Estimates, from a fitted model

compound | ML-estimated band gap [eV]
CaMg1.75Zn0.25N2 3.0
Sr2CuO2F2 2.1
CeMg2H7Ni 1.3
Sn2W0.94Te0.06O5 2.6
Co0.4Ni0.6O 3.3
KTb2CuSe4 1.6
MnGe3Te4 0.62
Sr0.999Eu0.001BrI 5.6
Cs2In2SnSe6 2.1
Li6AsS5F 2.9
HYO2 5.8
RbNd2CuSe4 1.6
NaLiZn0.9Hg0.1S2 (space group P-3m1) 3.1
La2MnNiSe6 (space group P21/c) 0.46
BaGaBO4 5.2
Cu3SnSb2Te8 0.27
Nd5As2IO10 3.3
KCl0.95F0.05 8.4
CaYb4O7 4.5
EuCu1.5Ag0.5SiSe4 (space group P3221) 2.2
HfCrTe3 0.09
LiY3BeAs4 0.9
SrBrI 5.5
Cs2AgBi0.2Sb0.8Br6 2.1
La5P2Cl3O9 5.2
Ag0.1CdCu1.9GeS4 2.0
ScTeClO4 3.8
SnNi2Se4 (space group Pnma) 0.45
Al3Ga4Te3HO20 4.4
K2Sm2As2S9 2.4
Ni2Pr3Sb3O14 3.0
Sn0.8Si0.2Se2 (space group P-3m1) 1.3